Estimates for ideal, clean interfaces

the cubic LaSb (100)/orthorhombic YSi (111) interface was studied in ML-predicted r²SCAN+rVV10, where its interfacial work of separation equals 1.33 J m⁻².
the hexagonal Ru (10-10)/trigonal SiO<sub>2</sub> (10-11) interface was studied in ML-predicted r²SCAN+rVV10 (remark: this method failed a lab check: work of separation), where its interfacial work of separation equals 2.29 J m⁻².
the tetragonal TiAl (001)/cubic SrPd<sub>2</sub> (110) interface was studied in ML-predicted r²SCAN+rVV10, where its interfacial work of separation equals 3.46 J m⁻².
P4/nmm Ta2Se(001) on Pnma TiB(001) was studied in ML-predicted r²SCAN+rVV10, where its interfacial work of separation equals 1.35 J m⁻².
the orthorhombic YGe<sub>3</sub> (010)/cubic CdTe (110) interface was studied in ML-predicted r²SCAN+rVV10 (remark: this method failed a lab check: work of separation), where its interfacial work of separation equals 1.28 J m⁻².
the C15 YNi<sub>2</sub> (100)/orthorhombic Rb<sub>2</sub>Se<sub>3</sub> (010) interface was studied in ML-predicted r²SCAN+rVV10 (remark: this method failed a lab check: work of separation), where its interfacial work of separation equals 2.33 J m⁻².
the fluorite-type PtIn<sub>2</sub> (111)/orthorhombic ZrTe<sub>5</sub> (010) interface was studied in ML-predicted r²SCAN+rVV10, where its interfacial work of separation equals 0.52 J m⁻².
P63/mmc WS2(0001) on P-3m1 Tm2O2S(0001) was studied in ML-predicted r²SCAN+rVV10, where its interfacial work of separation equals 0.37 J m⁻².
the fcc Au (111)/tetragonal Ta<sub>2</sub>Si (211) interface was studied in ML-predicted r²SCAN+rVV10, where its interfacial work of separation equals 3.23 J m⁻².
Within ML-predicted r²SCAN+rVV10, Cu<sub>3</sub>Au (111)/HfGeO<sub>4</sub> (112) (scheelite structure) (remark: this method failed a lab check: a work of adhesion's change between two substrates) is found to have an interfacial work of separation of 1.54 J m⁻².
Within ML-predicted r²SCAN+rVV10, Im-3m Ta(100) on Cmcm BaPd(010) is found to have an interfacial work of separation of 2 J m⁻².
the rhombohedral PdCoO<sub>2</sub> (0001)/C15 ZrW<sub>2</sub> (100) interface was studied in ML-predicted r²SCAN+rVV10, where its interfacial work of separation equals 5.63 J m⁻².